Machine-learning estimates, not calculations

## 4H-carborundum (P6_3mc, no. 186), diffusion of the Ba(Si)-V(Si) complex, +2 charge state
ML-predicted HSE06 results
migration barrier: 5.45 eV